InAs2N3 in Cm / ML-HSE06, on the structure from r2SCAN / electronic permittivity in HSE06: 6.18